Calculated results with some random noise added

With approximate HSE06, we obtain for the Hf_Zr-V_O complex in monoclinic ZrO2 (remark: at or just beyond a band edge in HSE06) a transition level above valence band (-1/-2) of 5.31 eV.

Calculations on the O vacancy beside substitutional N on the O sublattice in α-Al2O3 (R-3c) with approximate HSE06 yield a transition level above valence band (+4/+3) of 0.57 eV.

With approximate HSE06, we obtain for a vacancy on the S sublattice adjacent to interstitial H in 2H-WS2 (P63/mmc) a binding energy (positive if they attract) (between neutral defects) of 1.83 eV.

With approximate HSE06, we obtain for B on Si's site next to Mg on Si's site in 4H-SiC (remark: B_Si–Mg_Si can rearrange into a lower defect) a (+1/0) level measured from the valence band maximum of 0.63 eV.